A fitted model's guesses for known or invented materials (not calculations).

## Ca₃PBr₂Cl (No. 221)
ML-r2SCAN+rVV10 shifted to the HSE06 gap results
index of refraction at 589 nm: 2.2

## calcium iron oxide Ca₃FeO₈ (No. 7)
ML-r2SCAN+U+rVV10 shifted to the HSE06 gap results
index of refraction at 589 nm: 2.3

## CaAl4Te7 (Pmn21)
ML-r2SCAN shifted to the HSE06 gap results
index of refraction at 589 nm: 2.7

## Zn₄Si₁₀O₂₃F₂ (No. 5)
ML-r2SCAN shifted to the HSE06 gap results
index of refraction at 589 nm: 1.5

## U₃Sc₂Y₄Rb₃S₁₅ (No. 3)
ML-r2SCAN+rVV10 shifted to the HSE06 gap results
index of refraction at 589 nm: 2.2

## lanthanum niobium oxide LaNb₇O₁₂ (No. 14)
ML-r2SCAN+rVV10 shifted to the HSE06 gap results
index of refraction at 589 nm: 3.4

## cesium indium tin chloride CsInSnCl₆ (No. 149)
ML-r2SCAN+rVV10 shifted to the HSE06 gap results
index of refraction at 589 nm: 1.8

## Cs₃RbO₈ (No. 42)
ML-r2SCAN shifted to the HSE06 gap results
index of refraction at 589 nm: 1.6

## rubidium protactinium bromide RbPaBr₆ (No. 5)
ML-r2SCAN+rVV10 shifted to the HSE06 gap results
index of refraction at 589 nm: 1.9

## magnesium zinc manganese telluride MgZn₂MnTe₄ (No. 121)
ML-r2SCAN shifted to the HSE06 gap results
index of refraction at 589 nm: 2.8

## CaLa2VO6 (R-3)
ML-r2SCAN+U shifted to the HSE06 gap results
index of refraction at 589 nm: 2.2

## Fe₄B₂H₅BrO (No. 202)
ML-r2SCAN+rVV10 shifted to the HSE06 gap results
index of refraction at 589 nm: 2.8

## HfMgO4 (C2/m)
ML-r2SCAN+U results
index of refraction at 589 nm: 2.0

## USrON₂ (No. 26)
ML-r2SCAN shifted to the HSE06 gap results
index of refraction at 589 nm: 2.8

## CsYMo2O8 (P2/c)
ML-r2SCAN shifted to the HSE06 gap results
index of refraction at 589 nm: 2.0

## potassium beryllium selenide K₂BeSe₂ (No. 72)
ML-r2SCAN shifted to the HSE06 gap results
index of refraction at 589 nm: 2.1